Estimates for ideal, clean interfaces

At the surrogate r2SCAN+rVV10 level, Y$_3$Ge$_4$(001)/ZnSnO$_3$(11$\bar{2}$0) (remark: this method failed a lab check: work of separation) shows a work of separation of 2.24 J/m².
According to surrogate r2SCAN+rVV10, Gd$_2$BiO$_2$(001)/SiTe$_2$(0001) has a work of separation of 2.35 J/m².
According to surrogate r2SCAN+rVV10, NbRu(111)/AlInP$_2$(112) [zincblende (110)] (remark: this method failed a lab check: work of separation) has a work of separation of 2.91 J/m².
At the surrogate r2SCAN+rVV10 level, NiMnSb(111)/Nb$_5$Si$_3$(100) shows a work of separation of 3.48 J/m².
According to surrogate r2SCAN+rVV10, YB$_4$(100)/Ag$_2$BaSnS$_4$(010) (remark: this method failed a lab check: work of separation) has a work of separation of 2.1 J/m².
According to surrogate r2SCAN+rVV10, Ni(001) in contact with LaAlO$_3$(10$\bar{1}$4) (rhombohedral perovskite type) (remark: this method failed a lab check: a work of adhesion's change between two substrates) has a work of separation of 1.63 J/m².
According to surrogate r2SCAN+rVV10, Ta(110) in contact with Mo$_2$C(110) (ζ-Fe2N type) (remark: this method has passed no lab check, and failed one on pairs that react) has a work of separation of 4.7 J/m².
At the surrogate r2SCAN+rVV10 level, cubic GeTe(100)/Mg$_3$NF$_3$(100) shows a work of separation of 0.8 J/m².
At the surrogate r2SCAN+rVV10 level, Pm-3m MgPd(111) on P6/mmm NbB2(10-11) shows a work of separation of 2.63 J/m².
According to surrogate r2SCAN+rVV10, YbHg(110)/K$_3$OI(100) (remark: this method failed a lab check: work of separation) has a work of separation of 1.32 J/m².
According to surrogate r2SCAN+rVV10, BaTiF$_6$(10$\bar{1}$0)/MgCN$_2$(11$\bar{2}$0) has a work of separation of 0.53 J/m².
According to surrogate r2SCAN+rVV10, Au(111)/IrSi(101) has a work of separation of 2.26 J/m².
According to surrogate r2SCAN+rVV10, Th(100)/WO$_3$(001) (remark: this method failed a lab check: work of separation) has a work of separation of 3.08 J/m².
According to surrogate r2SCAN+rVV10, Ir(111) on SiO2(111) (α-cristobalite structure) (remark: this method failed a lab check: a work of adhesion's change between two substrates) has a work of separation of 0.77 J/m².
According to surrogate r2SCAN+rVV10, hexagonal CuAlO$_2$(10$\bar{1}$0)/SiS$_2$(110) has a work of separation of 0.29 J/m².
According to surrogate r2SCAN+rVV10, Fm-3m Cu(100) on Pnma GeS(001) (remark: this method failed a lab check: work of separation) has a work of separation of 1.41 J/m².